Estimates, from a fitted model

# ML-estimated energy gap [eV]; ML-estimated thermal conductivity k [W/(m K)]; ML-estimated formation enthalpy [eV atom⁻¹]
Bi2ZrCs2Se2S4: 1.18, 0.50, -1.1
Zn1.06Cu1.656Si0.1Ag0.414Ge0.86Se4: 1.43, 1.26, -0.44
CuRb2Cl2I2: 1.54, 0.62, -1.4
Co6In32S21: 1.00, 1.15, -0.50
TlRb2Br5: 2.25, 0.443, -1.3
FeCa2FSe3: 1.17, 1.79, -2.0
NiGeS3: 1.55, 5.1, -0.51
NaCsAs2Se8: 1.91, 0.65, -0.45